At the ML-r2SCAN+rVV10 level, C2/c Pd5B2(100) on P-43m Cu3VS4(110) (remark: this method failed a lab check) shows a work of separation W_sep of 1.59 J/m2.

At the ML-r2SCAN+U and HSE06 level, TlMnCl3 in R-3 shows an ε(0) of 11.1.

At the ML-r2SCAN level, Ag alloyed with Sb (T = 650 K) shows a grain boundary segregation free energy of -0.16 eV.

At the ML model of a learned potential level, amorphous Si0.79Al0.12Mg0.09O1.85 shows a ρ_mass of 2.28 g/cm^3.

According to ML-r2SCAN, ScAl2In2 in Pbcm has a Drude plasma frequency of 4.55 eV.

At the ML-r2SCAN level, BaSr2Ge4O14 in Pbam (remark: without LO-TO splitting) shows a highest Γ-point phonon frequency of 973 1/cm.

According to ML-r2SCAN+rVV10, CdAl2Se4 in Cmc21 has a CBM effective mass of 0.217 m0.

According to ML-r2SCAN+D4, Li14Pt5P10C10 in R-3m has a shear modulus μ of 53 GPa.

At the ML-r2SCAN level, ScMgSiO4F in C2/c shows a B_0 of 135 GPa.

At the ML-HSEsol level, MgCd3Sn4P8 in P1 shows a formation energy of -0.21 eV per atom.

At the ML-r2SCAN level, Sm6Co2Cu3O15 in P213 (remark: 4f levels left out) shows an estimated electronic band gap of 0.87 eV.

At the ML-r2SCAN level, the (1 0 0) BaHfN2 surface in P4/nmm (from the bulk band edges) shows an E_vac − E_VBM of 2.89 eV.